{"compound": "tetragonal Ag2MgSnS4", "space_group": "I-42m, No. 121", "method": "ML-r2SCAN+rVV10", "m_e* in the ab plane [m_0]": 0.217}
{"compound": "trigonal NaCa2TcH6", "space_group": "P-3m1, No. 164", "method": "ML-DFT (r2SCAN)", "m_e* in the ab plane [m_0]": 1.18}
{"compound": "Ba8N4OF2", "space_group": "I4/mmm", "method": "ML-r2SCAN+rVV10", "m_e* in the ab plane [m_0]": 0.43}
{"compound": "trigonal K3Sb2I9", "space_group": "P-3m1, No. 164", "method": "ML-r2SCAN+rVV10", "m_e* in the ab plane [m_0]": 0.37}